Estimates, from a fitted model

# ML-estimated band gap [eV]; ML-estimated average volume per atom [Å³/atom]; ML-estimated formation enthalpy [eV per atom]; ML-estimated linear expansion coefficient [ppm/°C]; ML-estimated Debye characteristic temperature [K]
Li2Ni0.9Co0.1Sn3O8 | 3.0, 10.84, -1.9, 12, 501
NaAs5S8 | 2.2, 23.3, -0.32, 24, 214
Mg0.1Be0.9GeN2 | 4.6, 9.62, -0.78, 4.7, 812
cubic Pb0.94Sn0.06Se0.93Te0.07 (Fm-3m) | 0.16, 29.0, -0.48, 20, 174
aluminum gallium nitride Al0.77Ga0.23N | 5.2, 10.65, -1.4, 4.0, 838
CuCo(CN)4 | 3.1, 16.53, 0.30, 8, 262
CsFeGeCl5 | 2.8, 28.2, -1.4, 25, 177
Cs2SnBr3.17Cl2.83 | 3.5, 33.5, -1.6, 40, 120
cubic technetium indium selenide TcIn3Se8 (P213) | 1.0, 25.9, -0.50, 12, 179
AgHgAsS4 | 2.0, 22.5, -0.17, 13, 177
Ba6Sc4B14O33 | 5.1, 12.19, -3.1, 11, 418
Ga1.7Cu0.2S2.8 | 2.6, 21.1, -0.9, 9, 313
tetragonal YbBiP2Se8 (I41/amd) | 1.1, 26.9, -0.55, 13, 167
CsHo2GeTe7 | 0.80, 34.8, -1.0, 20, 153
Cd0.09Ga0.8Sb0.91Te0.2 | 0.69, 29.5, -0.23, 7.7, 234
trigonal Ba1.612Zn0.2H2.618Br (P-3m1) | 3.2, 21.5, -1.2, 21, 224
Ba0.85In0.15Se | 2.6, 33.4, -2.1, 16, 193
BaAl2GeS6 | 3.5, 23.3, -1.4, 11, 292
Al0.96B0.04N | 6.0, 10.26, -1.6, 4.4, 956
cesium strontium indium selenide CsSr4In5Se12 | 2.3, 30.1, -1.3, 14, 178
aluminum indium phosphide Al0.02In0.98P | 1.4, 25.3, -0.36, 4.8, 304
Te0.52S0.48 | 1.4, 27.9, 0.01, 28, 165
orthorhombic thallium potassium vanadium sulfide Tl0.9K0.1VS3 (Pnma) | 1.0, 22.9, -0.75, 18, 191
Tb2SiHgSe6 | 1.9, 24.8, -1.3, 11, 207
Hf0.9Na0.1S3 | 2.0, 21.0, -1.4, 12, 245
Br0.95Cl0.05GdO | 5.5, 20.1, -3.2, 17, 244
Ni3Mo2O9 | 2.2, 11.21, -1.7, 10, 462
Li3Al3Ru2Se10 | 1.3, 22.6, -0.9, 14, 219
lithium aluminum gallium telluride LiAl0.92Ga0.08Te2 | 2.8, 29.2, -0.8, 10, 203
H2CoMo2N4 | 1.4, 9.19, -0.29, 10, 474
cesium nickel copper chloride CsNi0.28Cu0.72Cl3 | 2.0, 26.8, -1.5, 30, 158
Cu1.632Ag0.288Zn0.98Ge0.18Si0.85Se4 | 1.9, 21.7, -0.49, 10, 260